Approximate values from a learned model for real and hypothetical materials:

Calculations on trigonal Mn3 O6 Ti1 (space group P31m, trigonal) with ML-r2SCAN+U yield a saturation magnetization of 0.011 T. With ML-r2SCAN+U, we obtain for monoclinic Br6 Ca2 In1 Pu1 (space group P2₁/c, monoclinic) a saturation magnetization of 0.176 T. Calculations on trigonal Co1 O6 Rh1 W1 (space group P312, trigonal) with ML-r2SCAN yield a saturation magnetization of 0.016 T. Calculations on Fr2K4Mg2Cu2Br13 (space group P-4) with ML-r2SCAN+rVV10 yield a saturation magnetization of 0.011 T.